| formula | symmetry | functional | enthalpy of formation [eV per atom] |
|---|---|---|---|
| Hf5C3N2 | R-3m, #166 | ML-PBEsol | -1.42 |